* YIn3/AlSb(001) interface: ML-r2SCAN with HSE06 band edges (remark: this method failed a lab check) electron barrier height 0.6 eV
* Hf5Si3 on GaAs(001): ML-r2SCAN with HSE06 band edges (remark: this method failed a lab check) electron barrier height 0.6 eV
* NbCr2 on AlGaN2(000-1): ML-r2SCAN with HSE06 band edges (remark: this method failed a lab check) electron barrier height 1.5 eV
* La2Ni3/ZnTe(110) interface: ML-r2SCAN with HSE06 band edges (remark: this method failed a lab check) electron barrier height 0.7 eV
* HfRu/Si(100) interface, with Mo segregation: ML-r2SCAN with HSE06 band edges (remark: this method failed a lab check) electron barrier height 0.4 eV
* Zr3In/SiGe(110) interface: ML-r2SCAN with HSE06 band edges (remark: this method failed a lab check) electron barrier height 0.5 eV
* ZrRu/AlSb(001) interface: ML-r2SCAN with HSE06 band edges (remark: this method failed a lab check) electron barrier height 1.0 eV
* Er5Si3/c-BN(001) interface: ML-r2SCAN with HSE06 band edges (remark: this method failed a lab check; 4f levels left out) electron barrier height 3.3 eV
* Ni3Sn4/diamond(100) interface: ML-r2SCAN with HSE06 band edges (remark: this method failed a lab check) electron barrier height 4.6 eV
* Yb on β-Ga2O3(-201): ML-r2SCAN with HSE06 band edges (remark: this method failed a lab check) electron barrier height -0.3 eV
* ScGe/GaP(100) interface: ML-r2SCAN with HSE06 band edges (remark: this method failed a lab check) electron barrier height 0.9 eV
* TiC/Ga2AsP(110) interface: ML-r2SCAN with HSE06 band edges (remark: this method failed a lab check) electron barrier height 0.8 eV